Machine-learning estimates, not calculations

Calculations on Pnma Ru2Si(010) on I41/a BaWO4(112) with ML-estimated r²SCAN+rVV10 (remark: this method failed a lab check: work of separation) yield a W_sep of 0.86 J/m². With ML-estimated r²SCAN+rVV10, we obtain for the hexagonal Tl(0001)/tetragonal Nb5Se4(110) interface a W_sep of 0.78 J/m². Calculations on the tetragonal ZrH2(101)/hexagonal SrPd5(11-21) interface with ML-estimated r²SCAN+rVV10 yield a W_sep of 2.66 J/m². Calculations on the rhombohedral PtCoO2(0001)/orthorhombic ZrSi2(010) interface with ML-estimated r²SCAN+rVV10 yield a W_sep of 6.18 J/m². With ML-estimated r²SCAN+rVV10, we obtain for P213 PtAl(100) on P-1 Ca2V2O7(100) (remark: this method failed a lab check: work of separation) a W_sep of 1.32 J/m². With ML-estimated r²SCAN+rVV10, we obtain for V(110) on top of MoN(10−11) (remark: this method has passed no lab check, and failed one on pairs that react) a W_sep of 5.18 J/m². Calculations on the tetragonal AlInP2(100) [zincblende (110)]/cubic Na2S(111) interface with ML-estimated r²SCAN+rVV10 yield a W_sep of 0.42 J/m². With ML-estimated r²SCAN+rVV10, we obtain for the rhombohedral RbTbSe2(10-14)/monoclinic As2Te3(001) interface a W_sep of 0.34 J/m². With ML-estimated r²SCAN+rVV10, we obtain for the trigonal TiTe2(0001)/orthorhombic Ca3SiO(100) interface (remark: this method failed a lab check: work of separation) a W_sep of 1.09 J/m². With ML-estimated r²SCAN+rVV10, we obtain for the cubic K(111)/cubic Rh(110) interface a W_sep of 1.51 J/m². With ML-estimated r²SCAN+rVV10, we obtain for Pt3Sn(111) on top of Ta-terminated Ta2N(10−11) (remark: this method has passed no lab check, and failed one on pairs that react) a W_sep of 4.72 J/m². With ML-estimated r²SCAN+rVV10, we obtain for Ir(001) on top of B-terminated MoB2(0001) (remark: this method has passed no lab check, and failed one on pairs that react) a W_sep of 4.98 J/m². Calculations on Ga(010) on Ca-ended CaTiO3(010) (orthorhombic perovskite structure) with ML-estimated r²SCAN+rVV10 (remark: this method failed a lab check: a work of adhesion's change between two substrates) yield a W_sep of 0.88 J/m². Calculations on the tetragonal WSi2(001)/hexagonal AlB2(10-11) interface with ML-estimated r²SCAN+rVV10 yield a W_sep of 2.48 J/m². Calculations on Fm-3m PtSn2(111) on Pm-3m ScRh3(111) with ML-estimated r²SCAN+rVV10 yield a W_sep of 2.65 J/m². With ML-estimated r²SCAN+rVV10, we obtain for the hexagonal WC(11-20)/tetragonal AgAlS2(103) interface (remark: this method failed a lab check: work of separation) a W_sep of 2.48 J/m². With ML-estimated r²SCAN+rVV10, we obtain for the cubic Li(110)/cubic DyH2(110) interface a W_sep of 1.07 J/m². With ML-estimated r²SCAN+rVV10, we obtain for the hexagonal Ho(0001)/cubic ScRh3(111) interface a W_sep of 3.89 J/m². With ML-estimated r²SCAN+rVV10, we obtain for the hexagonal Zr2InN(10-10)/orthorhombic Ti2Se(100) interface a W_sep of 2.59 J/m². With ML-estimated r²SCAN+rVV10, we obtain for the cubic Ti3AlC(110)/cubic NiAl(110) interface a W_sep of 3.98 J/m². With ML-estimated r²SCAN+rVV10, we obtain for I4/m Nb5Se4(110) on I4/mmm MoSi2(001) a W_sep of 1.64 J/m². Calculations on the orthorhombic BaTiO3(010)/tetragonal Pr2O2Te(103) interface with ML-estimated r²SCAN+rVV10 yield a W_sep of 1.27 J/m². With ML-estimated r²SCAN+rVV10, we obtain for the cubic Pd(110)/rhombohedral KSmS2(0001) interface (remark: this method failed a lab check: work of separation) a W_sep of 0.46 J/m². Calculations on the cubic Cr3Si(110)/monoclinic HfS3(001) interface with ML-estimated r²SCAN+rVV10 (remark: this method failed a lab check: work of separation) yield a W_sep of 3.17 J/m². With ML-estimated r²SCAN+rVV10, we obtain for Fm-3m Co(100) on Pnnm NiSb2(010) a W_sep of 2.25 J/m². Calculations on the trigonal CaO2H2(0001)/rhombohedral RbErS2(0001) interface with ML-estimated r²SCAN+rVV10 yield a W_sep of 0.22 J/m². Calculations on the cubic Li(100)/rhombohedral Al2O3(0001) interface with ML-estimated r²SCAN+rVV10 (remark: this method failed a lab check: work of separation) yield a W_sep of 2.17 J/m². With ML-estimated r²SCAN+rVV10, we obtain for the trigonal Ta2C(0001)/tetragonal BaTiO3(100) interface (remark: this method failed a lab check: work of separation) a W_sep of 2.98 J/m². Calculations on Ti(0001) on VSi2(11−21) (C40 structure) with ML-estimated r²SCAN+rVV10 (remark: this method has passed no lab check, and failed one on pairs that react) yield a W_sep of 4.54 J/m². With ML-estimated r²SCAN+rVV10, we obtain for the cubic HfC(100)/rhombohedral KErS2(10-11) interface (remark: this method failed a lab check: work of separation) a W_sep of 0.5 J/m². With ML-estimated r²SCAN+rVV10, we obtain for the cubic YSe(100)/hexagonal NiSb(10-11) interface a W_sep of 1.9 J/m². With ML-estimated r²SCAN+rVV10, we obtain for I4/mcm Zr2Ni(110) on Im-3m K(110) a W_sep of 0.93 J/m².